Estimates for ideal, clean interfaces

## Pm-3m NdZn(111) on Pm-3m Fe4N(100)
ML-r2SCAN+rVV10 results
separation work: 3.1 J/m^2

## K2O(111) with a ScN(100) overlayer
ML-r2SCAN+rVV10 results
separation work: 0.34 J/m^2

## hexagonal CdSe(10-10) with a NiMnSb(100) overlayer
ML-r2SCAN+rVV10 results
remark: this method failed a lab check: work of separation
separation work: 1.4 J/m^2

## P63/mmc PtSn(10-10) on Pnma PtSi(101)
ML-r2SCAN+rVV10 results
separation work: 1.83 J/m^2

## R-3c Zr3O(10-11) on Pm-3m NdZn(110)
ML-r2SCAN+rVV10 results
separation work: 2.54 J/m^2

## Zr(10-11) with a WC(10-10) overlayer
ML-r2SCAN+rVV10 results
separation work: 5.25 J/m^2

## NbB2(11-20) with a HfIr3(111) overlayer
ML-r2SCAN+rVV10 results
separation work: 4.72 J/m^2

## P21/m TaSe3(10-1) on Fm-3m PbS(110)
ML-r2SCAN+rVV10 results
remark: this method failed a lab check: work of separation
separation work: 0.32 J/m^2

## TaB(010) with a monoclinic MoTe2(001) overlayer
ML-r2SCAN+rVV10 results
separation work: 2.23 J/m^2

## CaI2(0001) with a CdCl2(0001) overlayer
ML-r2SCAN+rVV10 results
separation work: 0.16 J/m^2

## I4/mmm In(110) on Pm-3m CsHgF3(100)
ML-r2SCAN+rVV10 results
remark: this method failed a lab check: work of separation
separation work: 1.35 J/m^2

## Im-3m W(100) on Fm-3m ScSb(100)
ML-r2SCAN+rVV10 results
separation work: 2.89 J/m^2

## P4/mbm V3B2(100) on I4/mmm KrF2(101)
ML-r2SCAN+rVV10 results
remark: this method failed a lab check: work of separation
separation work: 6.02 J/m^2

## SiTe2(01-11) with an Ir3Si4(100) overlayer
ML-r2SCAN+rVV10 results
separation work: 1.64 J/m^2

## Ni(111) on CdF2(111) (fluorite type)
ML-r2SCAN+rVV10 results
remark: this method failed a lab check: a work of adhesion's change between two substrates
ideal work of separation (W_sep): 0.92 J/m^2

## P63/mmc Ti(10-11) on Pm-3m MgAu(110)
ML-r2SCAN+rVV10 results
separation work: 2.92 J/m^2